Ba<sub>2</sub>FeGe<sub>4</sub>IrPd<sub>10</sub> (P1) by ML-DFT (r2SCAN) → lowest of the three principal unscreened plasma energies 1.83 eV
Y<sub>3</sub>Ni<sub>7</sub>Ga<sub>2</sub> (R-3m) by ML-DFT (r2SCAN) → lowest of the three principal unscreened plasma energies 2.52 eV
CsNiPb<sub>4</sub> (I4/mcm) by ML-DFT (r2SCAN) → lowest of the three principal unscreened plasma energies 1.71 eV
Zr<sub>5</sub>Sn (P-62m) by ML-DFT (r2SCAN) → lowest of the three principal unscreened plasma energies 2.59 eV
Y3ZrTa4Cr3In15 (P4/mmm) by ML-DFT (r2SCAN) → lowest of the three principal unscreened plasma energies 1.77 eV
La2In3Sn8Pd4Au5 (Cm) by ML-DFT (r2SCAN) → lowest of the three principal unscreened plasma energies 2.96 eV
Nb<sub>6</sub>P<sub>2</sub>N (C2/m) by ML-DFT (r2SCAN) → lowest of the three principal unscreened plasma energies 3.45 eV
BaNb<sub>12</sub>Bi<sub>3</sub> (Pmmm) by ML-DFT (r2SCAN) → lowest of the three principal unscreened plasma energies 2.05 eV
MgHfGe (I4/mmm) by ML-DFT (r2SCAN) → lowest of the three principal unscreened plasma energies 2.18 eV
Fe<sub>2</sub>Ni<sub>7</sub> (P-62m) by ML-DFT (r2SCAN) → lowest of the three principal unscreened plasma energies 5.51 eV
Ba6Sr5Mg (Immm) by ML-DFT (r2SCAN) → lowest of the three principal unscreened plasma energies 1.46 eV
Y8Ge3PTe4 (R-3m) by ML-r2SCAN+rVV10 → lowest of the three principal unscreened plasma energies 2.59 eV
Mn3Rh5B2 (P4/mbm) by ML-DFT (r2SCAN) → lowest of the three principal unscreened plasma energies 2.35 eV
La9AlZn2Ag6 (P4/mmm) by ML-DFT (r2SCAN) → lowest of the three principal unscreened plasma energies 3.11 eV
Sr<sub>2</sub>Pt<sub>3</sub>ZnIn<sub>4</sub> (I-4) by ML-DFT (r2SCAN) → lowest of the three principal unscreened plasma energies 3.74 eV
Y<sub>6</sub>PS<sub>5</sub> (R-3m) by ML-DFT (r2SCAN) → lowest of the three principal unscreened plasma energies 5.20 eV
La2Ni4Pd3 (Cmce) by ML-DFT (r2SCAN) → lowest of the three principal unscreened plasma energies 2.11 eV
SiZrAs<sub>2</sub>Se<sub>2</sub> (Imm2) by ML-DFT (r2SCAN) → lowest of the three principal unscreened plasma energies 0.69 eV
Ta<sub>3</sub>Nb<sub>3</sub>Sn<sub>2</sub> (Pmm2) by ML-DFT (r2SCAN) → lowest of the three principal unscreened plasma energies 3.23 eV
ZnAg<sub>3</sub>Ge<sub>2</sub> (P6<sub>3</sub>/mmc) by ML-DFT (r2SCAN) → lowest of the three principal unscreened plasma energies 5.90 eV
Mg<sub>5</sub>Nb<sub>6</sub>Ni (Immm) by ML-DFT (r2SCAN) → lowest of the three principal unscreened plasma energies 2.51 eV
SrYPt2Mg2 (P-3m1) by ML-DFT (r2SCAN) → lowest of the three principal unscreened plasma energies 3.03 eV
Al3CrIn6Ag2 (Pm) by ML-DFT (r2SCAN) → lowest of the three principal unscreened plasma energies 3.65 eV
Ti<sub>5</sub>NbIr<sub>6</sub> (Immm) by ML-DFT (r2SCAN) → lowest of the three principal unscreened plasma energies 3.04 eV